{"formula": "V3Li5O6F2", "sg": "Pmma", "xc": "ML-HSE06", "predicted bandgap [eV]": 2.4}